Machine-learning estimates, not calculations

1. TaIr₃(111) [Pm-3m] on top of SrTe(100) [Fm-3m]: surrogate r2SCAN+rVV10 (remark: this method failed a lab check: work of separation) work of separation 1.43 J/m²
2. Ti₃O(0001) [P-31c] on top of CuSe₂(101) [Pnnm]: surrogate r2SCAN+rVV10 work of separation 4.37 J/m²
3. P63/mmc ZrNi3(0001) on Cmcm NbB(001): surrogate r2SCAN+rVV10 work of separation 4.56 J/m²
4. NbPd₃(001) [I4/mmm] on top of Pd₃Te₂(021) [Cmcm]: surrogate r2SCAN+rVV10 work of separation 3.53 J/m²
5. CaAgP(0001) [P-62m] on top of InN(0001)B [P6₃mc]: surrogate r2SCAN+rVV10 work of separation 1.79 J/m²
6. LaTe(100) [Fm-3m] on top of SiO₂(001) [P4₁2₁2]: surrogate r2SCAN+rVV10 (remark: this method failed a lab check: work of separation) work of separation 1.96 J/m²
7. BaAg₅(10-10) [P6/mmm] on top of RuGa₂(010) [Fddd]: surrogate r2SCAN+rVV10 (remark: this method failed a lab check: work of separation) work of separation 2.13 J/m²
8. Sr₃Sn₂O₇(100) [Cmcm] on top of PbS(100) [Fm-3m]: surrogate r2SCAN+rVV10 work of separation 1.18 J/m²
9. AlSb(111)B [F-43m] on top of Bi₂Te₂Se(0001) [R-3m]: surrogate r2SCAN+rVV10 work of separation 0.33 J/m²
10. LuMg(110) [Pm-3m] on top of Mg(10-11) [P6₃/mmc]: surrogate r2SCAN+rVV10 work of separation 1.92 J/m²
11. TbTe(100) [Fm-3m] on top of Pd(100) [Fm-3m]: surrogate r2SCAN+rVV10 work of separation 2.91 J/m²
12. P6/mmm ScB2(10-11) on Fm-3m Al(111): surrogate r2SCAN+rVV10 work of separation 2.47 J/m²